V-terminated V3Si(111) (A15 type) covered by Ag(111) was studied in ML-r2SCAN+rVV10 (remark: this method failed a lab check), where its work of separation equals 2.55 J m⁻².
Within ML-r2SCAN+rVV10, LiF(001) (rock salt type) covered by TiAl(101) (remark: this method failed a lab check) is found to have a work of separation of 0.32 J m⁻².
IrO2(100) (rutile type) covered by Sb(0001) was studied in ML-r2SCAN+rVV10 (remark: this method failed a lab check), where its work of separation equals 1.60 J m⁻².
Mo(110) on WO2(111) (tugarinovite structure) was studied in ML-r2SCAN+rVV10 (remark: this method failed a lab check), where its work of separation equals 2.74 J m⁻².
CeO2(111) (fluorite type) covered by Al3Sc(111) was studied in ML-r2SCAN+rVV10 (remark: this method failed a lab check), where its work of separation equals 1.89 J m⁻².
KBr(110) (rock salt type) covered by Ce(001) was studied in ML-r2SCAN+rVV10 (remark: this method failed a lab check), where its work of separation equals 0.45 J m⁻².
Mo(110) on Ta-ended TaN(10−12) (tungsten carbide structure) was studied in ML-r2SCAN+rVV10 (remark: this method failed a lab check), where its work of separation equals 4.56 J m⁻².
ReB2(11−20) (rhenium diboride type) covered by Re(0001) was studied in ML-r2SCAN+rVV10 (remark: this method failed a lab check), where its work of separation equals 5.57 J m⁻².
Within ML-r2SCAN+rVV10, CuZn(110) on W2C(101) (ζ-Fe2N structure) (remark: this method failed a lab check) is found to have a work of separation of 3.18 J m⁻².
Within ML-r2SCAN+rVV10, Ta3N5(110) (pseudobrookite type) covered by Cd(0001) (remark: this method failed a lab check) is found to have a work of separation of 0.75 J m⁻².
Within ML-r2SCAN+rVV10, Ta2O5(100) (B-type pentoxide type) covered by Al3Sc(111) (remark: this method failed a lab check) is found to have a work of separation of 1.19 J m⁻².
Within ML-r2SCAN+rVV10, Ni(111) on W-ended W2B(001) (CuAl2 structure) (remark: this method failed a lab check) is found to have a work of separation of 5.55 J m⁻².
Within ML-r2SCAN+rVV10, MoO2(100) (tugarinovite type) covered by Pd(111) (remark: this method failed a lab check) is found to have a work of separation of 1.72 J m⁻².
Within ML-r2SCAN+rVV10, RuAl(110) on CaTiO3(100) (orthorhombic perovskite structure) (remark: this method failed a lab check) is found to have a work of separation of 1.36 J m⁻².
S-terminated Ti2SC(0001) (211 MAX type) covered by Cu(001) was studied in ML-r2SCAN+rVV10 (remark: this method failed a lab check), where its work of separation equals 2.08 J m⁻².
Within ML-r2SCAN+rVV10, Sr-terminated SrHfO3(010) (orthorhombic perovskite type) covered by Pd(111) (remark: this method failed a lab check) is found to have a work of separation of 1.15 J m⁻².